ML-r2SCAN and HSE06 predicts that K$_{2}$NiSnSe$_{4}$ (#140) has an electronic permittivity of 5.29.
ML-r2SCAN and r2SCAN+rVV10 gives Li2Lu12Hf9GeSe39 (Immm) an electronic permittivity of 7.64.
ML-HSE06 hybrid DFT gives CdZn3O4 (P-3m1) an electronic permittivity of 4.17.
ML-HSE06 hybrid DFT predicts that ordered CsTe$_{0.5}$Se$_{1.5}$ (#14) has an electronic permittivity of 4.05.